# Values estimated by a neural network for possibly hypothetical materials

Task: estimate the ML-r²SCAN result for ScSn₂CuIr₂Zn₃ (Amm2, No. 38).
Answer: interband ε2 (1.5 eV) 25.7

Task: estimate the ML-r²SCAN result for Sr2Zn8Ag8Sn (I4cm).
Answer: interband ε2 (1.5 eV) 26.5

Q: What does ML-r2SCAN+rVV10 give for BaHg₃Bi₂ (C2/m, No. 12)?
A: The interband ε2 (1.5 eV) is 26.1.

Task: estimate the ML-r²SCAN result for BaZr₂Ti₆Cu₁₆Bi₃ (I4/mmm, No. 139).
Answer: interband ε2 (1.5 eV) 23.5

Task: estimate the ML-r²SCAN result for Ge₂Ga₂Al₃ (C2/m, No. 12).
Answer: interband ε2 (1.5 eV) 45.8

Task: estimate the ML-r²SCAN result for Na₅Li₅Ca₄S₂F₄ (I4/mmm, No. 139).
Answer: interband ε2 (1.5 eV) 3.02

Q: What does ML-r2SCAN+rVV10 give for BaCu₂GeMg₄ (I4̄2m, No. 121)?
A: The interband ε2 (1.5 eV) is 21.6.

Q: What does ML-r²SCAN give for LaPt₅Ga₂ (Immm, No. 71)?
A: The interband ε2 (1.5 eV) is 27.1.

Q: What does ML-r2SCAN+rVV10 give for Sr3Ac4Bi4AsS (R-3)?
A: The interband ε2 (1.5 eV) is 4.28.

Q: What does ML-r²SCAN give for LaGa₂Ag₄Bi (R3̄m, No. 166)?
A: The interband ε2 (1.5 eV) is 25.8.

Task: estimate the ML-r2SCAN+rVV10 result for Y₈Sn₃BiTe₄ (R3̄m, No. 166).
Answer: interband ε2 (1.5 eV) 14.3

Q: What does ML-r2SCAN+rVV10 give for Ho3SnN (Pm-3m)?
A: The interband ε2 (1.5 eV) is 18.2.

Task: estimate the ML-r²SCAN result for Y₃ZrIn₁₂Fe₃Ag₃ (P3̄m1, No. 164).
Answer: interband ε2 (1.5 eV) 29.8

Task: estimate the ML-r²SCAN result for Li₃Cu₃Al₂ (P1̄, No. 2).
Answer: interband ε2 (1.5 eV) 13.9

Q: What does ML-r²SCAN give for MnFeBe2 (Fm-3m)?
A: The interband ε2 (1.5 eV) is 21.6.

Q: What does ML-r²SCAN give for Sc₄BI₂Cl₃ (C2/m, No. 12)?
A: The interband ε2 (1.5 eV) is 3.59.

Task: estimate the ML-r²SCAN result for Mn₃Cr₃Cu₃Si₂Sn (P4/mmm, No. 123).
Answer: interband ε2 (1.5 eV) 23.7

Task: estimate the ML-r²SCAN result for Ti₆IrSi (Pm3̄, No. 200).
Answer: interband ε2 (1.5 eV) 40.3

Task: estimate the ML-r²SCAN result for Ca₃MgBi₂ (P4/mmm, No. 123).
Answer: interband ε2 (1.5 eV) 10.8

Q: What does ML-r²SCAN give for F₂TiNiGe₂Al₃ (Amm2, No. 38)?
A: The interband ε2 (1.5 eV) is 18.9.

Q: What does ML-r²SCAN give for Nb2CoPt3 (Pmm2)?
A: The interband ε2 (1.5 eV) is 31.5.

Q: What does ML-r²SCAN give for CaIr₂AlP (P4/nmm, No. 129)?
A: The interband ε2 (1.5 eV) is 19.8.

Task: estimate the ML-r²SCAN result for Hf₄PdAuC₂ (Cmc2₁, No. 36).
Answer: interband ε2 (1.5 eV) 21.6

Q: What does ML-r²SCAN give for LaSc₂Si₉ (P4/mmm, No. 123)?
A: The interband ε2 (1.5 eV) is 39.5.

Task: estimate the ML-r²SCAN result for Eu₆Hf₄Ti₁₅Se₂S₇ (P6̄2m, No. 189).
Answer: interband ε2 (1.5 eV) 22.2

Task: estimate the ML-r²SCAN result for PdAc₄S₅ (Immm, No. 71).
Answer: interband ε2 (1.5 eV) 4.87

Q: What does ML-r²SCAN give for In15AlSr4 (P4/mmm)?
A: The interband ε2 (1.5 eV) is 31.2.

Task: estimate the ML-r²SCAN result for NiZr₃W₄ (P4/mmm, No. 123).
Answer: interband ε2 (1.5 eV) 32.0

Task: estimate the ML-r²SCAN result for SrMgAgGa2 (I-4m2).
Answer: interband ε2 (1.5 eV) 12.3

Task: estimate the ML-r²SCAN result for Ba2ZrAgGa4 (Amm2).
Answer: interband ε2 (1.5 eV) 20.8

Task: estimate the ML-r²SCAN result for MnCo₄Zn (F4̄3m, No. 216).
Answer: interband ε2 (1.5 eV) 21.8

Q: What does ML-r²SCAN give for CaNi₂RhSn (P4/mmm, No. 123)?
A: The interband ε2 (1.5 eV) is 24.0.